Estimates for ideal, clean interfaces

{"formula": "Sn(110)/VTc(110)", "xc": "estimated r2SCAN+rVV10", "interfacial work of separation [J m⁻²]": 3.2}
{"formula": "LaCu2(0001)/Sc2C(10-10)", "xc": "estimated r2SCAN+rVV10", "interfacial work of separation [J m⁻²]": 2.56}